All results below come from a machine-learned surrogate that estimates what the named method would give; none is a calculation or measurement. Some random noise has been added.

Question: For F on the N site complexed with Ca on the B site (F$_{\mathrm{N}}$–Ca$_{\mathrm{B}}$) in zinc-blende BN, what is the pair binding energy for neutral defects (> 0 is attractive) in ML-estimated HSE06? Answer: 5.7 eV.
For the binding energy E_b for neutral defects (isolated defects minus complex) for the Si-W pair (Si_O–Wᵢ) in rutile GeO₂ (P4₂/mnm, tetragonal), the ML-estimated HSE06 value is 2.6 eV.
At the ML-estimated HSE06 level, the pairing energy (> 0 is attractive) for neutral defects for the Hfᵢ-Cd_Ge associate in rutile GeO₂ is 5.7 eV.
In this work, the binding energy (positive if they attract) (between neutral defects) for the (C$_{\mathrm{i}}$ + Fe$_{\mathrm{i}}$) complex in bixbyite In$_{2}$O$_{3}$ at the ML-estimated HSE06 level is 2.1 eV.
[ML-estimated HSE06] The E_bind for neutral pair from neutral constituents (positive = bound) for F on O's site next to Si on O's site in rutile GeO2 (P42/mnm) is about 1.0 eV.
The ML-estimated HSE06 functional places the binding energy for neutral pair from neutral constituents (positive if bound) for the Co-O pair (Co_Cu–O_i) in Cu2O (Pn-3m) at about 2.08 eV.
Checked the ML-estimated HSE06 binding energy (positive if they attract) (between neutral defects) for Te on O's site next to interstitial F in bixbyite In2O3 (Ia-3) and got 1.46 eV.
The ML-estimated HSE06 functional places the pairing energy (energy cost of separating the pair) for neutral pair from neutral constituents for Ca on Ge's site next to interstitial Fe in rutile GeO2 (P42/mnm) at 5.1 eV.
For the complex formed by fluorine at the sulfur position and fluorine at the sulfur position in cubic zinc sulphide, the ML-estimated HSE06 binding energy Eb (neutral defects, positive = bound) is about 0.6 eV.
Checked the ML-estimated HSE06 binding energy (positive if they attract) (between neutral defects) for the (Fe(i) + Zn(i)) complex in ZB indium phosphide and got about 0.75 eV.
For a defect pair of an O vacancy defect and Ta on the Ti site in tetragonal TiSrO3 (I4/mcm, No. 140), we find the ML-estimated HSE06 Eb for neutral pair from neutral constituents (positive means attraction) to be -0.46 eV.
Result for a N dopant on a P site neighboring an In vacancy (N_{P}–V_{In}) in ZB InP, ML-estimated HSE06 level, association energy for neutral pair from neutral constituents (positive if bound): about 0.25 eV.
Our ML-estimated HSE06 estimate of the pairing energy (positive = bound) for neutral defects for Ru on Al's site next to interstitial Cu in theta-Al2O3 (C2/m) is about 1.53 eV.
For reference, the ML-estimated HSE06 pair binding energy (energy of the isolated neutral defects minus that of the neutral pair) for the first-neighbour pair formed by S on the Se sublattice and a single Si atom replacing Se in single-layer MoSe2 is 0.1 eV.
